Estimates, from a fitted model

# ML-estimated band gap [eV]; ML-estimated volume per atom [Å³]
Be0.6Zn0.4Se (F-43m) = 3.83 19.1
As₂O₁₄SeZn₆ = 4.06 12.2
Rb₁.₅₆Ni₁.₁Ti₆.₉O₁₆ = 2.47 12.4
Ba₀.₀₇TiPb₀.₉₃O₃ = 3.63 12.9
H₂NiS₂ = 1.75 13.1
Cs2SnBr0.72Cl5.28 = 4.14 31
CoAs0.9P0.1S = 0.52 14.5
Bi₃BrIO₆V = 2.06 18.2
S₅SnY₂ = 1.49 21
Cs4AlCr2I13 = 1.38 42
Ca₄N₂₀Ti₁₂Zr = 1.34 11.3
Ba₃FInS₄ = 3.34 26
Ag₅EuSe₄ = 0.89 22
KNdS₄Sn = 2.54 27
Ag₂.₉₆K₀.₀₄AsO₄ = 1.71 14.5
CrCuNb₄O₁₁Sb = 1.02 11.9